ML estimates for real and hypothetical materials (not calculations):

hexagonal Ca$_3$Al$_3$AgLi$_2$ (P-62m) | ML-DFT-r2SCAN | electronic density of states at the Fermi level N(E$_F$) 0.502 per eV per atom
Zr3NiAg2Pd14Au8 (R3m) | ML-DFT-r2SCAN | ΔH$_f$ (incl. SOC) -0.39 eV atom⁻¹